Task: estimate the ML-r2SCAN+rVV10 with HSE06 band edges result for Hf5Ge3(10-10) on top of BaSrTi2O6(100) [perovskite (110)] (remark: this method failed a lab check).
Answer: electron barrier height 0.05 eV

Q: What does ML-r2SCAN+rVV10 with HSE06 band edges give for HoHg(110) on top of Rb2Se(111) (remark: this method failed a lab check; 4f levels left out)?
A: The electron barrier height is 0.06 eV.

Q: What does ML-r2SCAN+rVV10 with HSE06 band edges give for CuAl(001) on top of MgS(100) (remark: this method failed a lab check)?
A: The electron barrier height is 1.25 eV.

Q: What does ML-r2SCAN+rVV10 with HSE06 band edges give for TiAl(101) on top of AcBr3(10-11) (remark: this method failed a lab check)?
A: The electron barrier height is 1.33 eV.

Q: What does ML-r2SCAN+rVV10 with HSE06 band edges give for Pnma IrSi(101) on F-43m VFeSb(110) (remark: this method failed a lab check)?
A: The electron barrier height is 0.65 eV.

Q: What does ML-r2SCAN+rVV10 with HSE06 band edges give for Rh(111) on top of ZnSb2O6(100) (remark: this method failed a lab check)?
A: The electron barrier height is 0.16 eV.

Task: estimate the ML-r2SCAN+rVV10 with HSE06 band edges result for Fm-3m Pb(100) on P4/nmm PrOCl(001) (remark: this method failed a lab check; 4f levels left out).
Answer: electron barrier height 1.68 eV

Task: estimate the ML-r2SCAN+rVV10 with HSE06 band edges result for PtSn2(110) on top of tetragonal ZrO2(100) (remark: this method failed a lab check).
Answer: electron barrier height 1.96 eV

Q: What does ML-r2SCAN+rVV10 with HSE06 band edges give for YPt3(110) on top of AlNbO4(110) (remark: this method failed a lab check)?
A: The electron barrier height is 1.22 eV.

Q: What does ML-r2SCAN+rVV10 with HSE06 band edges give for Fm-3m Al(100) on Fddd Sc2Te3(001) (remark: this method failed a lab check)?
A: The electron barrier height is 0.17 eV.

Q: What does ML-r2SCAN+rVV10 with HSE06 band edges give for TiRe(110) on top of CaCrO4(101) (remark: this method failed a lab check)?
A: The electron barrier height is 0.16 eV.

Q: What does ML-r2SCAN+rVV10 with HSE06 band edges give for Pd(100) on top of RuGe(110) (remark: this method failed a lab check)?
A: The electron barrier height is 0.38 eV.

Q: What does ML-r2SCAN+rVV10 with HSE06 band edges give for ScPd3(110) on top of SrNb2O6(010) (remark: this method failed a lab check)?
A: The electron barrier height is 0.37 eV.

Task: estimate the ML-r2SCAN+rVV10 with HSE06 band edges result for NiSb2(110) on top of Li2Te(111) (remark: this method failed a lab check).
Answer: electron barrier height 2.08 eV

Q: What does ML-r2SCAN+rVV10 with HSE06 band edges give for cubic NbN(100) on top of SrHBr(001) (remark: this method failed a lab check)?
A: The electron barrier height is 0.67 eV.

Task: estimate the ML-r2SCAN+rVV10 with HSE06 band edges result for Au(111) on top of trigonal La2O3(01-11) (remark: this method failed a lab check).
Answer: electron barrier height 3.11 eV

Q: What does ML-r2SCAN+rVV10 with HSE06 band edges give for hexagonal NbN(10-10) on top of GaGeTe(0001) (remark: this method failed a lab check)?
A: The electron barrier height is 1.19 eV.

Q: What does ML-r2SCAN+rVV10 with HSE06 band edges give for hexagonal C(0001) on top of Li3P(0001) (remark: this method failed a lab check)?
A: The electron barrier height is 1.05 eV.

Q: What does ML-r2SCAN+rVV10 with HSE06 band edges give for CuAl2(211) on top of Si2N2O(010), fit 3 (remark: this method failed a lab check)?
A: The electron barrier height is 3.83 eV.

Q: What does ML-r2SCAN+rVV10 with HSE06 band edges give for NbIr3(100) on top of TiO2(112) [I41/amd] (remark: this method failed a lab check)?
A: The electron barrier height is 0.37 eV.

Q: What does ML-r2SCAN+rVV10 with HSE06 band edges give for PrHg(100) on top of LaOF(001) (remark: this method failed a lab check; 4f levels left out)?
A: The electron barrier height is 1.90 eV.

Q: What does ML-r2SCAN+rVV10 with HSE06 band edges give for SrPd5(10-10) on top of PbS(100) (remark: this method failed a lab check)?
A: The electron barrier height is 0.13 eV.

Task: estimate the ML-r2SCAN+rVV10 with HSE06 band edges result for Fm-3m Co2MnSi(110) on Fm-3m MgO(100) (remark: this method failed a lab check).
Answer: electron barrier height 3.63 eV

Q: What does ML-r2SCAN+rVV10 with HSE06 band edges give for YP(100) on top of ZnGa2O4(100) (remark: this method failed a lab check)?
A: The electron barrier height is 0.74 eV.